# Machine-learning estimates for real and hypothetical materials (not calculations)

| Compound | Theory | Remark | n-type Schottky barrier height [eV] |
|---|---|---|---|
| hexagonal TaB2(10-11)/trigonal MgAl2C2(0001) interface | ML-r2SCAN+rVV10 with HSE06 band edges | this method failed a lab check | 1.59 |
| cubic Ni3Ge(110)/ferroelectric orthorhombic ZrO2(110) interface | ML-r2SCAN+rVV10 with HSE06 band edges | this method failed a lab check | 2.01 |
| P4/mmm TiAl(110) on Fm-3m LiF(100) | ML-r2SCAN+rVV10 with HSE06 band edges | this method failed a lab check | 4.67 |
| P4/mmm TiAl(110) on Pnma PrScO3(101) | ML-r2SCAN+rVV10 with HSE06 band edges | this method failed a lab check; 4f levels left out | 1.97 |
| cubic HfRu(110)/rhombohedral YAlO3(0001) interface | ML-r2SCAN+rVV10 with HSE06 band edges | this method failed a lab check | 2.29 |
| orthorhombic W2C(101)/orthorhombic Ag5SbS4(110) interface | ML-r2SCAN+rVV10 with HSE06 band edges | this method failed a lab check | 0.63 |
| hexagonal Ti(0001)/trigonal Li2ZrF6(10-11) interface | ML-r2SCAN+rVV10 with HSE06 band edges | this method failed a lab check | 1.21 |
| hexagonal NbN(10-12)/cubic FeSi(110) interface | ML-r2SCAN+rVV10 with HSE06 band edges | this method failed a lab check | 0.78 |